Machine-learning estimates, not calculations

alpha-Al₂O₃, Re-Cl pair (Re_Al–Cl_O) / estimated HSE06 (remark: shallow levels aren't counted) / (-/0) acceptor level above the valence band: 6.74 eV
α-quartz SiO2 (space group P3221), Ag on Si's site next to Be on Si's site / estimated HSE06 (remark: shallow levels aren't counted) / (3-/2-) triple acceptor level above the valence band: 4.42 eV